Rough figures, taken from calculations and perturbed at random

Within approximate HSE06, a nearest-neighbor pair of silicon substituting for hafnium and a carbon atom occupying an oxygen site in baddeleyite-type HfO2 (remark: C_O–Si_Hf(+6) has rearranged away from the named sites; C_O–Si_Hf(+6) may not be converged) is found to have a transition level above valence band (+6/+4) of 2.15 eV.